Predictions of a model fitted to DFT for possibly hypothetical materials (not simulated directly).

With ML-r²SCAN, we obtain for Nb₂Mo₆Al (space group C2/m) an absorption cross section per unit volume of a small sphere in water from 400 to 700 nm of 9.2 μm²/μm³.
With ML-r²SCAN, we obtain for Y₃As₂ (space group Pnma) a reflection dip wavelength λ_dip of 573 nm.
Calculations on Ba₃Ca₉Sc₃Zn₁₅Cu₂ (space group P3m1) with ML-r²SCAN yield a DOS(EF) of 0.62 per eV per atom.
With ML-r2SCAN+U shifted to the HSE06 gap, we obtain for BaSrMn₂O₅ (space group P4/mmm) a n⊥c (λ = 589 nm) of 2.33.